Surrogate-model predictions

{"formula": "alpha-Al2O3", "sg": "R-3c", "case": "Fe_{Al}-O_{i} complex", "xc": "ML-estimated HSE06", "Eb for EF = Ev + Eg/2 (positive if bound) [eV]": 0.63}
{"formula": "wurtzite GaN", "sg": "P63mc", "case": "interstitial C next to interstitial Ga", "xc": "ML-estimated HSE06", "remark": "shallow levels aren't counted", "(+/0) charge transition level above the VBM [eV]": 2.76}
{"formula": "monoclinic HfO2", "case": "N_{O}-Cr_{i} complex", "xc": "ML-HSE06", "Eb for n-type limit, EF = Ec (positive if bound) [eV]": -0.22}